Surrogate-model predictions

We ran ML-predicted HSE06 on the nearest-neighbour pair of interstitial Cu and interstitial Cu in diamond cubic Si and found that its binding energy (positive if they attract) (Cu_i(+1) + Cu_i(+1) → Cu_i–Cu_i(+2)) is -0.21 eV.

We ran ML-estimated HSE06 on C substituting for Ga paired with a Fe interstitial in wurtzite GaN (space group P63mc) and found that its neutral complex dissociation energy is 1.57 eV.

When the Ba_Mo-N_i complex in bulk 2H-MoS2 is calculated with ML-HSE06, the binding energy with the Fermi level at the conduction band's bottom is 0.09 eV.

We ran ML-predicted r2SCAN on Mn_i [+3] in In0.5Ga0.5As, with In and Ga in alternate (001) planes (the real alloy is mostly random) and found that its migration enthalpy is 0.84 eV.

We ran ML-predicted HSE06 on the Li_Be-Mg_Be pair in wurtzite BeO and found that its Fermi-level-dependent binding energy at mid-gap is -0.08 eV.

When K on C's site next to Sc on Si's site in 4H-SiC is calculated with ML-predicted HSE06 (remark: shallow levels aren't counted), the thermodynamic charge transition level (-2/-3) from the valence band is 2.85 eV.

We ran surrogate HSE06 on a nearest-neighbor pair of a Cu interstitial and C replacing an Al atom in α-Al2O3 (remark: shallow levels aren't counted) and found that its transition level below conduction band (-3/-4) is 0.84 eV.

When Zn on Si moving with a neighbouring V_Si in TiSi2 (space group Fddd) (C54) is calculated with ML-estimated r2SCAN, the kinetic barrier to long-range diffusion is 1.02 eV.

When a nearest-neighbor pair of a Li interstitial and the As vacancy in cubic GaAs is calculated with ML-predicted HSE06, the complex binding energy for total charge 0 is 0.77 eV.

We ran ML-predicted HSE06 on a single W vacancy adjacent to the Te-on-S substitution in 2H-WS2 (space group P63/mmc) and found that its binding energy (attraction positive) for Te_S(0) + v_W(-2) → Te_S–v_W(-2) is 1.16 eV.

When a nearest-neighbor pair of substitutional Li on the La sublattice and Ba replacing a La atom in hexagonal La2O3 (space group P-3m1) is calculated with ML-predicted HSE06 (remark: shallow levels aren't counted), the transition level above valence band (0/-1) is 1.02 eV.

When a single H interstitial directly beside Fe at a site normally held by Si in β-Si3N4 is calculated with ML-HSE06 (remark: shallow levels aren't counted), the (-1/-3) level measured from the valence band maximum is 4.65 eV.

We ran ML-predicted HSE06 on a single Cl atom replacing O directly beside Cu at an interstitial site in wurtzite ZnO (space group P63mc) and found that its binding energy (positive if they attract) (between neutral defects) is -0.44 eV.

When a Mg atom occupying a Hf site next to an O_i interstitial in monoclinic HfO2 (space group P21/c) is calculated with ML-HSE06 (remark: shallow levels aren't counted), the thermodynamic charge transition level (0/-2) from the valence band is 1.73 eV.

We ran ML-estimated HSE06 on a nearest-neighbor pair of a Mg atom occupying a Si site and C in place of one Si atom in Si2N2O (space group Cmc21) and found that its pair binding energy (C_Si(-2) + Mg_Si(-2) → C_Si–Mg_Si(-4)) is -1.32 eV.

We ran ML-HSE06 on substitutional N on the O sublattice beside a Hf_Zr substitution in zircon, ZrSiO4 (remark: shallow levels aren't counted) and found that its depth of the +5/+4 level below the CBM is 5.7 eV.

We ran estimated HSE06 on a nearest-neighbor pair of a Na atom occupying an In site and I on the O site in bixbyite In2O3 (remark: shallow levels aren't counted) and found that its transition level above valence band (+3/+1) is 0.92 eV.

We ran ML-r2SCAN on Br substituting O and migrating via a O vacancy carrying total charge +1 in Sc2O3 (space group Ia-3) (bixbyite) and found that its activation energy for migration is 2.93 eV.

When a Zn atom occupying an Al site next to a Li interstitial in wurtzite AlN (space group P63mc) is calculated with ML-estimated HSE06, the complex binding energy for total charge +1 is 0.3 eV.

When Ba on W's site next to Si on W's site in 2H-WSe2 (space group P63/mmc) is calculated with surrogate HSE06 (remark: shallow levels aren't counted), the 0/-1 charge-state transition energy above the VBM is 0.46 eV.

We ran ML-estimated HSE06 on interstitial Na beside the O vacancy in α-quartz SiO2 and found that its fixed-charge binding energy for v_O(0) + Na_i(-1) → v_O–Na_i(-1) is 0.97 eV.

We ran ML-predicted HSE06 on N at a site normally held by O directly beside a single Zr vacancy in HfZrO4 (space group Pc) (an ordered alloy) and found that its complex binding energy for total charge -3 is 1.53 eV.

When As on O's site next to Ge on Ga's site in β-Ga2O3 (space group C2/m) is calculated with estimated HSE06, the binding energy (positive if they attract) (As_O(+3) + Ge_Ga(+1) → As_O–Ge_Ga(+4)) is -1.16 eV.

When interstitially diffusing Y [+3] in GeO2 (rutile) is calculated with estimated HSE06, the kinetic barrier to long-range diffusion is 1.04 eV.

When N on O's site next to interstitial Cr in rutile TiO2 is calculated with estimated HSE06, the pair binding energy (N_O(-1) + Cr_i(+3) → N_O–Cr_i(+2)) is 0.61 eV.

We ran estimated HSE06 on Zn occupying one Zr site and the F interstitial side by side in monoclinic ZrO2 (remark: shallow levels aren't counted) and found that its +1/0 level, VBM-referenced is 0.39 eV.